Estimates for ideal, clean interfaces

formula; method; remark; work of separation [J/m²]
Pd₄Se(100) (P4̄2₁c) deposited on AgScSe₂(101̄2) (P3̄m1); ML-estimated r2SCAN+rVV10; this method failed a lab check: work of separation; 1.8
P63/mmc Re(10-10) on P63/mmc PtSn(10-10); ML-estimated r2SCAN+rVV10; -; 2.79
YNi₂(100) (Fd3̄m) deposited on Zr₅Te₄(100) (I4/m); ML-estimated r2SCAN+rVV10; -; 1.8
ZrRh₃(110) (Pm3̄m) deposited on InGaN₂(010) (Pmc2₁) [wurtzite (10-10)]; ML-estimated r2SCAN+rVV10; this method failed a lab check: work of separation; 3.28
Fm-3m Pt(111) on P4/mbm Nb3Si2(110); ML-estimated r2SCAN+rVV10; -; 5.54
CoSi(110) (P2₁3) deposited on LuIr₂(110) (Fd3̄m); ML-estimated r2SCAN+rVV10; -; 4.11
I4/mcm Co2B(110) on C2/c LaNbO4(010); ML-estimated r2SCAN+rVV10; this method failed a lab check: work of separation; 1.5
VNi₃(101) (I4/mmm) deposited on Ge(100) (Fd3̄m); ML-estimated r2SCAN+rVV10; this method failed a lab check: work of separation; 3.4
P4/nmm SnO(001) on Fm-3m CaF2(110); ML-estimated r2SCAN+rVV10; -; 0.27
Ir(001) on CoSi₂(111) (fluorite type); ML-estimated r2SCAN+rVV10; this method has passed no lab check, and failed one on pairs that react; 4.92
TiRe(111) (Pm3̄m) deposited on Sm₂O₂Se(011̄1) (P3̄m1); ML-estimated r2SCAN+rVV10; this method failed a lab check: work of separation; 2.13
Cu₃Au(110) (Pm3̄m) deposited on AlSb(110) (F4̄3m); ML-estimated r2SCAN+rVV10; this method failed a lab check: work of separation; 1.62